Learned estimates of DFT results for real and hypothetical materials:

* interface of In0.125Al0.1875Ga0.6875As with ZnSSe (75% Se), pseudomorphic on GaAs(001): ML-HSE06 + SOC (remark: this method failed a lab check) VBM of the first layer relative to the second layer 0.96 eV
* Al0.375Ga0.625As/GaAs0.75P0.125Sb0.125 on Ge(110): ML-HSE06 + SOC (remark: this method failed a lab check) VBM of the first layer relative to the second layer -0.37 eV
* interface of AlPSb (18.75% Sb) with Al0.75Ga0.25As0.375P0.625, pseudomorphic on GaAs(001): ML-HSE06 + SOC (remark: this method failed a lab check) VBM of the first layer relative to the second layer 0.17 eV
* interface of AlAsP (31.25% P) with In0.8125Al0.1875As0.9375P0.0625, pseudomorphic on GaAs0.375P0.625(001): ML-HSE06 + SOC (remark: this method failed a lab check) VBM of the first layer relative to the second layer -0.88 eV
* interface of InGaSb (12.5% In) with InP, pseudomorphic on InAs0.5P0.5(001): ML-HSE06 + SOC (remark: this method failed a lab check) VBM of the first layer relative to the second layer 1.13 eV
* interface of InGaP (50% In) with Hg0.5625Zn0.4375S0.9375Te0.0625, pseudomorphic on GaAs(110): ML-HSE06 + SOC (remark: this method failed a lab check) VBM of the first layer relative to the second layer 0.25 eV
* interface of InGaP (56.25% In) with GaAsP (68.75% P), pseudomorphic on GaAs(001): ML-HSE06 + SOC (remark: this method failed a lab check) VBM of the first layer relative to the second layer -0.26 eV
* interface of InGaAs (68.75% In) with In0.6875Al0.3125As0.75Sb0.25, pseudomorphic on InP(001): ML-HSE06 + SOC (remark: this method failed a lab check) VBM of the first layer relative to the second layer -0.21 eV
* interface of SiGe (6.25% Ge) with SiGe (12.5% Ge), pseudomorphic on Si0.6875Ge0.3125(001): ML-HSE06 + SOC (remark: this method failed a lab check) VBM of the first layer relative to the second layer -0.03 eV
* interface of In0.6875Ga0.3125As0.6875Sb0.3125 with In0.0625Al0.4375Ga0.5As0.5Sb0.5, pseudomorphic on GaAs(001): ML-HSE06 + SOC (remark: this method failed a lab check) VBM of the first layer relative to the second layer 0.23 eV
* interface of In0.375Ga0.625As0.875Sb0.125 with ZnSTe (75% Te), pseudomorphic on Ge(001): ML-HSE06 + SOC (remark: this method failed a lab check) VBM of the first layer relative to the second layer 0.31 eV
* In0.625Ga0.375As/Hg0.625Cd0.375S on Zn0.0625Mg0.9375Se(001): ML-HSE06 + SOC (remark: this method failed a lab check) VBM of the first layer relative to the second layer 0.78 eV